Estimates only: a machine-learned model predicted what each named method would give, and no value below is a calculation or measurement. Some random noise has been added.

The estimated r2SCAN relaxed work of separation (cost per unit area of detaching the film, with the impurity on the more favourable face) for In(101) on HfO2(-111) (baddeleyite type) with Cl at an areal density of 6.9 nm^-2 trapped beneath the film (remark: not checked against measurements) is about 0.41 J/m2.
Note that the estimated HSE06 association energy (energy cost of separating the pair) for neutral defects for Br on Si's site next to interstitial Au in diamond cubic Si (Fd-3m) is 1.6 eV.
Question: For the Li–C complex (Li_Ge–C_i) in diamond-cubic Ge, what is the complex binding energy (neutral defects, positive if bound) in estimated HSE06? Answer: about 3.0 eV.
Turning to interstitial Ag held at a vacancy whose nearest neighbours include four Ga in germanium (Ge) (remark: all defects neutral), the estimated HSE06 binding energy of the added interstitial amounts to 2.9 eV.
For an interface holding B at 4.8 atoms per nm² between Mo(110) and aluminium diboride-type ScB2(10-11) (remark: this method has passed no lab check, and failed one on pairs that react), the estimated r2SCAN+rVV10 relaxed separation energy per unit area is about 4.3 J/m2.
Q: What is the estimated r2SCAN dopant segregation energy (best interface site relative to the semiconductor interior, negative if the interface is preferred) for a substitutional C atom in the interfacial region of W (bcc)/Si(111) (remark: an idealized interface)? A: about -0.1 eV.
Entry for the interface between Ag(001) and Ta-terminated TaN(0001) (ε-TaN type) containing H impurities at 5.1e14 cm⁻² (remark: not checked against measurements): estimated r2SCAN relaxed adhesion energy (work per area to split the interface, minimized over which surface keeps the impurity) = about 2.3 J/m2.
In the case of diamond cubic silicon containing interstitial Zr attached to a cluster of one Se substituted next to a vacancy, the capture energy (drop in energy on adding one neutral interstitial to the neutral cluster) from estimated HSE06 is 2.8 eV.
With estimated HSE06, the pair binding energy (energy released on pairing) for neutral pair from neutral constituents for a Mo substitutional neighboring a Pt substitutional in diamond-cubic Ge (Fd$\bar{3}$m, No. 227) is about 0.7 eV.
Checked the estimated r2SCAN+rVV10 relaxed separation work (lower of the values for leaving the impurity on the film or on the substrate) for a film of Nb(110) on anti-CdI2-type Ta2C(0001) with a sheet density of 1.2e15 O atoms per cm² at the interface (remark: this method has passed no lab check, and failed one on pairs that react) and got 2.54 J/m2.
Turning to Au on Ge's site next to Bi on Ge's site in diamond-cubic Ge (Fd-3m), the estimated HSE06 pair binding energy (isolated defects minus complex) for neutral defects amounts to about 1.0 eV.
[estimated r2SCAN+rVV10] The work of separation (relaxed, with the impurity staying on whichever surface gives the lower energy) for Pd(001) deposited over C impurities at 1.0e15 cm⁻² on rutile-type RuO2(101) (remark: this method has passed no lab check, and failed one on pairs that react) is 1.9 J/m2.
The estimated HSE06 result for the binding energy (drop in energy from two distant neutral defects to one neutral pair) of the nearest-neighbour configuration of O substituting for Se and one Al atom adsorbed on the sheet in 1L WSe2 is about 1.3 eV.
For Bi on Te's site next to interstitial Pd in zinc-blende CdTe (F-43m), the pairing energy for neutral defects (energy cost of separating the pair) expected from estimated HSE06 is about 1.6 eV.
In this work, the binding energy of the complex (isolated defects minus complex) for neutral defects for C on B's site next to Cu on B's site in c-BN at the estimated HSE06 level is 3.7 eV.
